* CrMnF7 in P21/c: ML-hybrid DFT (HSE06) electronic permittivity 2.75
* C7H3BrFNO3 in P21: ML-DFT (r2SCAN) electronic permittivity by r2SCAN 3.02